{"formula": "Zr2ScPaP4", "sg": "No. 166", "xc": "ML-r2SCAN meta-GGA", "bulk modulus B [GPa]": 127}
{"formula": "Y3Al6ZnSiN11", "sg": "No. 1", "case": "migration of the Si interstitial, ion charge: 2, path: the easiest", "xc": "ML-r2SCAN on a learned potential's paths", "diffusion energy barrier [eV]": 1.27}
{"formula": "Mn4AlC2", "sg": "Cmcm", "xc": "ML-r2SCAN meta-GGA", "room-temperature resistivity [micro-ohm cm]": 57}
{"formula": "C10H24Cl3CuN", "sg": "No. 2", "xc": "ML-r2SCAN+rVV10", "remark": "without LO-TO splitting", "highest phonon wavenumber at q = 0 (without LO–TO splitting) [cm⁻¹]": 3392}
{"formula": "Ge10S52Te38 glass", "xc": "ML-r2SCAN+rVV10", "remark": "a learned potential made the glass", "mass density ρ_m [g/cm^3]": 3.97}
{"formula": "FeGa3(001) grown on cubic C(110)", "xc": "ML-r2SCAN+rVV10 with HSE06 band edges", "valence-band edge of FeGa3 above that of C [eV]": 0.62}
{"formula": "Ti3Al(0001) grown on rhombohedral InSe(0001)", "xc": "ML-r2SCAN+rVV10", "remark": "this method failed a lab check", "work of separation [J/m^2]": 1.86}
{"formula": "amorphous Zr0.8N0.2O2.1 on 4H-SiC", "xc": "ML-r2SCAN with hybrid band edges", "remark": "a learned potential made the glass; this method failed a lab check", "ΔE_c (Zr0.8N0.2O2.1 relative to 4H-SiC) [eV]": 0.19}
{"formula": "amorphous Y0.9Ti0.1O1.55 on InP", "xc": "ML-r2SCAN with hybrid band edges", "remark": "a learned potential made the glass; this method failed a lab check", "ΔE_c (Y0.9Ti0.1O1.55 relative to InP) [eV]": 2.41}
{"formula": "Mn4O7F(010) surface", "sg": "No. 7", "xc": "ML-r2SCAN+U", "workfunction [eV]": 6.48}
{"formula": "La2O2Se", "sg": "No. 164", "xc": "ML-r2SCAN+rVV10", "bulk modulus B [GPa]": 101}
{"formula": "BiRuSn", "sg": "P4mm", "xc": "ML-r2SCAN+rVV10", "bulk modulus B [GPa]": 94}